Properties predicted by machine learning:

largely disordered Be3Mo/a-Al2O3 stack
functional: ML-r²SCAN
remark: a learned potential made the glass; this method failed a lab check
effective work function (EWF): 3.99 eV

largely disordered Re3Ca/a-ZrO2 stack
functional: ML-r²SCAN
remark: a learned potential made the glass; this method failed a lab check
effective work function (EWF): 3.57 eV

crystalline Au3W on amorphous Al2O3
functional: ML-r²SCAN
remark: a learned potential made the glass; this method failed a lab check
effective work function (EWF): 4.89 eV

CoAu/a-HfSiO4 stack
functional: ML-r²SCAN
remark: a learned potential made the glass; this method failed a lab check
effective work function (EWF): 4.89 eV

MoZr/a-HfO2 stack, with 4.5 O/nm² at the interface
functional: ML-r²SCAN
remark: a learned potential made the glass; this method failed a lab check
effective work function (EWF): 3.71 eV

crystalline Ir3AlC4 on amorphous HfO2
functional: ML-r²SCAN
remark: a learned potential made the glass; this method failed a lab check
effective work function (EWF): 4.32 eV

Zr3Cd/a-Al2O3 stack
functional: ML-r²SCAN
remark: a learned potential made the glass; this method failed a lab check
effective work function (EWF): 3.69 eV

BaCo/a-Al2O3 stack
functional: ML-r²SCAN
remark: a learned potential made the glass; this method failed a lab check
effective work function (EWF): 3.23 eV

crystalline TiV/a-HfO2 stack
functional: ML-r²SCAN
remark: a learned potential made the glass; this method failed a lab check
effective work function (EWF): 3.64 eV

Lu3In on amorphous ZrO2
functional: ML-r²SCAN
remark: a learned potential made the glass; this method failed a lab check
effective work function (EWF): 3.58 eV

crystalline MoAlN2/a-HfO2 stack, with 2 O/nm² at the interface
functional: ML-r²SCAN
remark: a learned potential made the glass; this method failed a lab check
effective work function (EWF): 4.22 eV

Ti3Bi/a-Al2O3 stack
functional: ML-r²SCAN
remark: a learned potential made the glass; this method failed a lab check
effective work function (EWF): 3.79 eV